# Learned estimates of DFT results for real and hypothetical materials (not calculations)

compound  symmetry  functional  elastic constant (C33) [GPa]
orthorhombic MnIr3  Immm  ML-r2SCAN  505
triclinic Hg16H12VO12  P-1  ML-r2SCAN+rVV10  44